Estimated by a model fitted to DFT

Calculations on a Si_O substitution beside Na at a Hf site in monoclinic HfO2 with ML-estimated HSE06 (remark: shallow levels aren't counted) yield a E_C − ε(+1/-1) of 2.26 eV. Calculations on the N_O substitutional defect with Ni at an interstitial site as its nearest neighbour in alpha-Al2O3 in R-3c with surrogate HSE06 (remark: shallow levels aren't counted) yield a transition level below conduction band (+1/0) of 4.51 eV. With estimated HSE06, we obtain for Cu on Zn's site next to Mo on Zn's site in wurtzite ZnO (remark: shallow levels aren't counted) a CBM-referenced depth of ε(+2/+1) of 0.82 eV. With ML-HSE06, we obtain for S occupying one Si site with the S-on-Si substitution as its nearest neighbour in 4H-SiC in P63mc (remark: shallow levels aren't counted) a transition level below conduction band (+2/+1) of 1 eV.